Values estimated by a neural network for known or invented materials (not first-principles results).

With ML-r²SCAN, we obtain for the (10-10) facet of LiSr6 (R-3) a surface energy of 0.4 J/m2.

Calculations on Cs3Mn4P12O36 (Cm) with ML-HSE06 yield an electronic permittivity of 2.6.

With ML-r2SCAN with HSE06 band edges, we obtain for YB12 on AlN(10-10) (remark: this method failed a lab check) an electron barrier of 2.3 eV.

With ML-r²SCAN, we obtain for Si3La4O12 (P-421m) a formation energy of -3.5 eV/atom.

Calculations on Ni(111) on top of Na2O(111) (antifluorite type) with ML-r2SCAN+rVV10 with HSE06 band edges yield an electron barrier of 2.5 eV.

Calculations on the (0 0 1) facet of calcium pyroarsenate (Pnma) (from the bulk band edges) with ML-HSE06 yield an ionization energy of 8.2 eV.

Calculations on Hf(0001) on top of TiSi2(111) (C49 structure) with ML-r2SCAN+rVV10 (remark: this method failed a lab check) yield a work of separation of 3.9 J/m².

Calculations on the InGaAs (12.5% In)/InGaP (68.75% In) interface, pseudomorphic on In0.125Ga0.875As(001) with ML-HSE06+SOC (remark: this method failed a lab check) yield an electron barrier from the first layer into the second of 0.2 eV.

Calculations on Cr(110) on top of CaMoO4(112) (scheelite type) with ML-r2SCAN+rVV10 with HSE06 band edges yield an electron barrier of 0.6 eV.

Calculations on Bi(0001) on top of Sr-terminated SrZrO3(101) (orthorhombic perovskite type) with ML-r2SCAN+rVV10 (remark: this method failed a lab check) yield a work of separation of 0.4 J/m².

Calculations on Li4Tl4CdFe3F24 (P321) with ML-r²SCAN yield a predicted band gap of 0.9 eV.

With ML-r2SCAN+rVV10 with HSE06 band edges, we obtain for HfSe2(0001)/ScPO4(100) a valence offset (film less substrate) of 3.2 eV.

With ML-r2SCAN+rVV10 with HSE06 band edges, we obtain for Sr3GeO(010)/SrMg2Bi2(0001), coincidence cell 2 a valence offset (film less substrate) of 0.4 eV.

Calculations on CaHfCO5 (P21/c) with ML-r²SCAN yield a mean electron effective mass of 2.2 m_e.

Calculations on Ni2B(101)/BaSnF6(11-20) with ML-r2SCAN+rVV10 with HSE06 band edges (remark: this method failed a lab check) yield an electron barrier of 1.1 eV.

With ML-HSE06, we obtain for the (201) surface of CeCuNTe (P4/nmm) (from the bulk band edges) an ionization energy of 4.6 eV.

With ML-r²SCAN, we obtain for amorphous As22Ga49Se29 (remark: a learned potential made the glass) a static dielectric constant of 15.

Calculations on Ca2ZnAu (I4/mcm) with ML-r²SCAN yield a bulk modulus of 44 GPa.

Calculations on the (1 0 1) facet of MgTa3C4 (I4/mmm) with ML-r²SCAN yield a work function of 3.5 eV.

Calculations on Ba2Sr3As3H (C2/m) with ML-r²SCAN yield a formation energy of -1.3 eV/atom.

With ML-r2SCAN+rVV10, we obtain for bilayer CuCl2 (remark: this method failed a lab check) a work of separation of 0.21 J/m².

Calculations on Rb4Hg3Zn3Sn2Se12 (C2/c) (temperature: 300) with ML-r²SCAN yield a mean lattice thermal conductivity with one isotope of each element at 300 K by the Boltzmann equation in r2SCAN of 0.32 W/(m K).

With ML-r²SCAN, we obtain for Ag5Cl2F3 (C2/m) a bulk modulus of 54 GPa.

Calculations on spinel Rb2Hg(CN)4 with ML-r2SCAN+rVV10 yield a formation energy of -0.1 eV/atom.